Estimated by a model fitted to DFT

estimated r2SCAN+rVV10 run on film of P-3m1 SrMg2Bi2(0001) on R-3m RbSmO2(0001) finished: work of interfacial separation = 0.2 J/m2
estimated r2SCAN+rVV10 run on Pm-3m TiRe(110) on R3c BiFeO3(11-20) (remark: this method failed a lab check: work of separation) finished: work of interfacial separation = 3.8 J/m2